Machine-learning estimates for materials that may not exist:

MnCo4BiSe7S (P2_1/m) / ML-r2SCAN+rVV10 / ħω_p: 1.6 eV